Values estimated by a neural network for known or invented materials (not first-principles results):

Calculations on orthorhombic RuCr5V6 (011) in Immm with ML-RPBE yield a work function of 3.74 eV.
Calculations on tetragonal PtCrTi5N2 in P4/mmm with ML-r²SCAN yield a B0 of 199 GPa.